ML-r²SCAN+rVV10 gives C₁₀H₁₀CuNO₃ in #5 a ∂Eg/∂p of -44 meV/GPa.

ML-r2SCAN meta-GGA predicts that Pt₂La₂Si₃ in #8 has a V/N of 20.7 Å3/atom.